CdRuPb2Cl12 (space group C2/m) was studied in ML-r²SCAN+rVV10 shifted to the HSE06 gap, where its refractive index at 589 nm equals 2.2.